Task: estimate the ML-r2SCAN with HSE06 band edges result for Ir on β-Ga2O3(100) (remark: this method failed a lab check).
Answer: Schottky barrier to the conduction band 0.77 eV

Task: estimate the ML-r2SCAN+rVV10 result for the (110) surface of Hf₂OsIr intermetallic (Fm3̄m).
Answer: specific surface energy 2.18 J/m^2